Estimated by a model fitted to DFT

[ML-predicted r²SCAN+rVV10] orthorhombic Ru₄Si₃(001) grown on hexagonal BeO(101̄0) (remark: this method failed a lab check: work of separation): work of separation = 0.99 J/m²
[ML-predicted r²SCAN+rVV10] L21 Co₂FeAl(100) grown on cubic Ba₂MgWO₆(100) (remark: this method failed a lab check: work of separation): work of separation = 3.26 J/m²
[ML-predicted r²SCAN+rVV10] Pnma Ni2Si(001) on Pm-3m ScAl3(110): work of separation = 3.54 J/m²
[ML-predicted r²SCAN+rVV10] trigonal PtSe₂(0001) grown on hexagonal WN(101̄0): work of separation = 0.47 J/m²